{"formula": "SrBiZnPO6", "sg": "Pnc2", "xc": "ML-HSE06", "predicted bandgap [eV]": 4.49}
{"formula": "Tl2WO4", "sg": "C2/m", "xc": "ML-HSE06", "predicted bandgap [eV]": 3.99}
{"formula": "LiHgAsO4", "sg": "I-4", "xc": "ML-HSE06", "predicted bandgap [eV]": 3.33}
{"formula": "GaZn3N3", "sg": "Cmc21", "xc": "ML-HSE06", "predicted bandgap [eV]": 1.24}
{"formula": "CsTaTeBr4", "sg": "C2", "xc": "ML-HSE06", "predicted bandgap [eV]": 2.18}
{"formula": "HfFr2At6", "sg": "Pnma", "xc": "ML-HSE06", "predicted bandgap [eV]": 2.64}
{"formula": "V3Rb2Te6", "sg": "Cmc21", "xc": "ML-HSE06", "predicted bandgap [eV]": 0.11}
{"formula": "InGaWO6", "sg": "P-31c", "xc": "ML-HSE06", "predicted bandgap [eV]": 3.89}
{"formula": "Fr2LiGdBr6", "sg": "Fm-3m", "xc": "ML-HSE06", "predicted bandgap [eV]": 5.10}
{"formula": "HfSr28TeO29", "sg": "P-1", "xc": "ML-HSE06", "predicted bandgap [eV]": 3.64}
{"formula": "HfSi6GeO16", "sg": "Amm2", "xc": "ML-G0W0 with spin-orbit coupling", "predicted bandgap [eV]": 8.49}
{"formula": "Hf20H18Sb2S6", "sg": "P-1", "xc": "ML-HSE06", "predicted bandgap [eV]": 0.00}
{"formula": "Mo2V2LiNa2KO13", "sg": "P-1", "xc": "ML-HSE06", "predicted bandgap [eV]": 4.92}
{"formula": "Bi4PaLaCa2", "sg": "P2/m", "xc": "ML-HSE06", "predicted bandgap [eV]": 0.34}
{"formula": "FeNdGe2O7", "sg": "P21/c", "xc": "ML-HSE06", "remark": "4f levels left out", "predicted bandgap [eV]": 4.07}
{"formula": "Zr3HfN4", "sg": "Pm-3m", "xc": "ML-HSE06", "predicted bandgap [eV]": 0.00}
{"formula": "SiTe2O6", "sg": "P21/c", "xc": "an ML model of an optimally tuned hybrid with spin-orbit coupling", "predicted bandgap [eV]": 6.43}
{"formula": "PdZn2CoN", "sg": "P4/mmm", "xc": "ML-HSE06", "predicted bandgap [eV]": 0.00}
{"formula": "YCaKBr6", "sg": "P-4", "xc": "ML-HSE06", "predicted bandgap [eV]": 5.51}
{"formula": "In7GeSbO8", "sg": "R3", "xc": "ML-GW (G0W0 from r2SCAN)", "predicted bandgap [eV]": 1.87}
{"formula": "Ni2Te2W2Se5S", "sg": "Pmma", "xc": "ML-HSE06", "predicted bandgap [eV]": 0.18}
{"formula": "GaLiAs", "sg": "R-3m", "xc": "ML-HSE06", "predicted bandgap [eV]": 0.64}
{"formula": "BaLi2O2", "sg": "P63/mmc", "xc": "ML-HSE06", "predicted bandgap [eV]": 4.40}
{"formula": "C16H30N2NiO10", "sg": "P-1", "xc": "ML-HSE06", "predicted bandgap [eV]": 4.54}